Learned estimates of DFT results for possibly hypothetical materials (not simulated directly):

[ML-r²SCAN+rVV10] a-ZnO–B2O3–Al2O3–SiO2 (51.3 mol% ZnO, 13.1 mol% B2O3, 11.9 mol% Al2O3, 23.8 mol% SiO2) (remark: a learned potential made the glass): formation energy E_f = -2.43 eV per atom
[ML-r²SCAN+rVV10] a-SiO2–ZrO2–Al2O3 (89.2 mol% SiO2, 8.2 mol% ZrO2, 2.6 mol% Al2O3) (remark: a learned potential made the glass): formation energy E_f = -3.02 eV per atom